These calculated values have been blurred a little, so none is exact

Q: What does approximate hybrid DFT (HSE06) give for a Zr-for-Hf substitution neighboring a Nb-for-Hf substitution in monoclinic HfO$_2$?
A: The E$_{bind}$ (Nb$_{\mathrm{Hf}}^{0}$ + Zr$_{\mathrm{Hf}}^{0}$ → (Nb$_{\mathrm{Hf}}$–Zr$_{\mathrm{Hf}}$)$^{0}$, energy cost of separating the pair) is 0.07 eV.

Q: What does approximate hybrid DFT (HSE06) give for H at an interstitial site neighboring H at an interstitial site in 3C-SiC in F-43m, cubic?
A: The E$_{bind}$ (Fermi energy at the valence band edge, energy cost of separating the pair) is -0.02 eV.